Os(0001) on Ni2B(112) (CuAl2 structure) was studied in ML-r2SCAN+rVV10, where its spacing equals 1.70 Å.